Within ML-r2SCAN shifted to the HSE06 gap, K3SrAl5SiO12 (Cmc21) is found to have a refractive index n_c at 589 nm of 1.58. Zr2TiGe2 (C2/m) was studied in ML-r2SCAN meta-GGA, where its E_coh with spin-orbit coupling equals 5.52 eV/atom. Ti6O2N (P42/mnm) was studied in ML-r2SCAN meta-GGA, where its maximum phonon wavenumber equals 637 1/cm. UZr2Se6 (Fdd2) was studied in ML-r2SCAN meta-GGA, where its E_bind of the hole polaron equals 41 meV.